A machine-learned model estimated all of the following values to approximate the stated functional; they are not calculations or measurements. Some random noise has been added.

Checked the ML-predicted HSE06 neutral-state binding energy for a single W interstitial immediately neighbouring the As_Ga substitutional defect in GaSb (F-43m) and got 0.6 eV.
We consider an interstitial Sc atom in the first coordination shell of one Br atom in place of a host O atom in SnO2, for which the ML-predicted HSE06 pair dissociation energy (energy needed to split the neutral pair into isolated neutral defects) is -0.46 eV.
For reference, the ML-predicted HSE06 pair binding energy (energy of the isolated neutral defects minus that of the neutral pair) for fluorite CaF2 containing one Cl atom in place of a host F atom and one Ni atom in an interstitial position as nearest neighbours is about 0.3 eV.
When the Sr_Y substitutional defect adjacent to a vacancy left by a missing Y atom in Y2O3 (Ia-3) is treated with ML-predicted HSE06, the pairing energy (isolated neutral defects minus neutral pair, positive if bound) is -1.14 eV.
The binding energy (neutral pair relative to its separate neutral parts, positive if bound) for a complex of the Fe_Zr substitutional defect and the N interstitial at nearest-neighbour separation in ZrO2, according to ML-predicted HSE06, is 2.3 eV.
The ML-predicted HSE06 result for the pair stabilization energy (energy saved by combining two neutral defects into a neutral complex) of S occupying one O site as a nearest neighbour of a single Ag interstitial in Sc2O3 (Ia-3) is 0.05 eV.
Estimated defect binding energy (pair and separate parts all uncharged, positive means bound) for a defect pair in La2O3 with an extra W atom between lattice sites next to Cl occupying one O site (ML-predicted HSE06): 0.21 eV.
In this work, the defect-pair binding energy for a pair of adjacent defects in 4H-SiC comprising Re at a site normally held by Si and a vacancy left by a missing C atom (remark: all defects neutral) at the ML-predicted HSE06 level is 3.3 eV.
Using ML-predicted HSE06, we find that the neutral-pair binding energy (positive when the pair is more stable than its separate neutral parts) for the 1NN complex of one H atom in an interstitial position with Sb on the Be sublattice in BeO (P63mc) is about 0.9 eV.
Q: What is the ML-predicted HSE06 neutral binding energy (referenced to the two isolated neutral defects, positive if pairing is favoured) for the S_i defect immediately neighbouring a single Ba atom replacing Hf in hafnon, HfSiO4? A: about 2.99 eV.
The ML-predicted HSE06 neutral binding energy (referenced to the two isolated neutral defects, positive if pairing is favoured) for the Pd_i defect and substitutional Cl on the O site side by side in orthorhombic Si2N2O is about 0.31 eV.
For a pair of adjacent defects in GaP (F-43m) comprising the Sc_i defect and the Mg_Ga substitutional defect (remark: all defects neutral), the pair binding energy at the ML-predicted HSE06 level of theory is about 2.6 eV.
For F at a site normally held by O paired with the Au_i defect at nearest-neighbour distance in bixbyite Y2O3, the neutral-pair binding energy (positive when the pair is more stable than its separate neutral parts) expected from ML-predicted HSE06 is 3.0 eV.
We consider one P atom in place of a host C atom as a nearest neighbour of Cu substituting for Si in 4H-SiC, for which the ML-predicted HSE06 pair binding energy (neutral charge states, negative if unbound) is about 3.72 eV.
For the nearest-neighbour pair of substitutional Se on the O site and a single S atom replacing O in ZnO (P63mc) (remark: all defects neutral), the binding energy expected from ML-predicted HSE06 is -0.60 eV.
